ML-r2SCAN+rVV10 gives Be1 Mg1 P4 Sn2(11-20) surface (space group R3) (from the bulk band edges) an EA of 4.0 eV.